Compound & Space group & Case & Method & Remark & Result \\
\hline
F-43m CdSe(110) on F-43m BN(110) & - & - & ML-r2SCAN+rVV10 & this method failed a lab check & ideal work of separation (W_sep) 0.26 J/m^2 \\
tetragonal Ge1 Hf2 Mg3 O12 Sc2 & I4₁/acd & - & ML-DFT-HSE06 & - & predicted band gap 5.70 eV \\
amorphous B84P16 & - & - & ML-DFT-r2SCAN & a learned potential made the glass; the modulus is about 15% above a fully relaxed glass's & Young's modulus E 200 GPa \\
rhombohedral Au4 Sc1 Zn2 Zr1 & R-3m & - & ML-DFT-r2SCAN & - & intraband plasma frequency 5.11 eV \\
rhombohedral calcium zirconium oxide & R-3 & - & ML-r2SCANh & - & static dielectric constant 14.2 \\
tetragonal Mo5 Rh4 & I4/m & (100) facet & ML-DFT-r2SCAN & - & work function φ 4.25 eV \\
Zr₃Cu₄Si₂ on a diamond(111) substrate & - & - & ML-r2SCAN with HSE06 band edges & this method failed a lab check & barrier height Φ_Bn 4.04 eV \\
cubic ordered GaAs₀.₈₇₅P₀.₁₂₅ & F-43m & - & ML-r2SCAN+rVV10 & - & predicted band gap 1.14 eV \\